Compound & Theory & Remark & Work of adhesion W$_{ad}$ (at most 2γ_metal) [J/m2] \\
\hline
MgWO$_4$(010) (wolframite structure)/Pt$_3$Sn(111) interface & ML-r2SCAN+rVV10 & this method failed a lab check & 0.63 \\
Be(0001) on Mo2C(110) (ζ-Fe2N structure) & ML-r2SCAN+rVV10 & this method failed a lab check & 3.60 \\